Machine-learning estimates, not calculations

According to ML-predicted HSE06, Mo on Hf's site next to Sc on Hf's site in monoclinic HfO2 has a binding energy in the neutral charge state of 2.97 eV.

At the ML-predicted HSE06 level, a complex of an In_Si substitution and Pd replacing a Si atom in silicon shows an association energy for In_Si(-1) + Pd_Si(0) → In_Si–Pd_Si(-1) of 0.59 eV.

According to estimated HSE06, the Al_Ge-Zn_Ge complex in Ge-I has an equilibrium binding energy at mid-gap of -0.78 eV.

At the ML-HSE06 level, a complex of Cl substituting for O and a Na_i interstitial in wurtzite ZnO [P63mc] shows a binding energy for all-neutral constituents of -0.43 eV.

According to ML-estimated HSE06, one Hf atom in place of a host Si atom paired with I at a site normally held by N at nearest-neighbour distance in β-Si3N4 has a binding energy (positive if they attract) (Hf_Si(-2) + I_N(0) → Hf_Si–I_N(-2)) of 1.46 eV.

At the estimated HSE06 level, the Be-on-Al substitution as a nearest neighbour of C substituting for Al in α-Al2O3 shows a binding energy for all-neutral constituents of 4.59 eV.

According to estimated HSE06, a F_C substitution paired with Sr substituting for Si in 4H-SiC [P63mc] has a binding energy (positive if they attract) (F_C(+3) + Sr_Si(-1) → F_C–Sr_Si(+2)) of 3.99 eV.

According to estimated HSE06, substitutional Cu on the Ga site immediately neighbouring Hf at a site normally held by Ga in wurtzite GaN [P63mc] has a defect-pair binding energy for Cu_Ga(0) + Hf_Ga(+1) → Cu_Ga–Hf_Ga(+1) of 0.17 eV.

At the ML-HSE06 level, S replacing an O atom paired with Se on the O site in rutile TiO2 [P42/mnm] shows an energy lowering upon pairing, S_O(0) + Se_O(0) → S_O–Se_O(0) of 0.1 eV.

At the surrogate HSE06 level, a nearest-neighbor pair of an O atom at an interstitial site and Ta in place of one Ga atom in InGaZnO4 [P2/m] (an ordered alloy) shows a binding energy evaluated at the valence band's top of -0.52 eV.

At the ML-estimated HSE06 level, antimony on the hafnium site paired with a Cl_i interstitial in HfSiO4 [I41/amd] shows an energy gain upon Sb_Hf(+1) + Cl_i(-1) → Sb_Hf–Cl_i(0) of 1.14 eV.

According to estimated HSE06, Al on Zn's site next to N on S's site in zinc-blende ZnS [F-43m] has a binding energy (positive if they attract) (Al_Zn(+1) + N_S(-1) → Al_Zn–N_S(0)) of 1.01 eV.

According to ML-predicted HSE06, Si on Ti's site next to interstitial Na in tetragonal SrTiO3 [I4/mcm] has a neutral complex dissociation energy of 0.08 eV.

According to ML-predicted HSE06, the Cl_N-V_N complex in BN [F-43m] has a binding energy (positive if they attract) (Fermi level at mid-gap) of -0.3 eV.

According to surrogate HSE06, B replacing an Al atom next to Li substituting for Al in zinc-blende AlAs has a complex binding energy for total charge 0 of 0.17 eV.

According to estimated HSE06, Be at a site normally held by In as a nearest neighbour of Li occupying one In site in bixbyite In2O3 has a binding energy when E_F lies at the conduction band's bottom of -0.61 eV.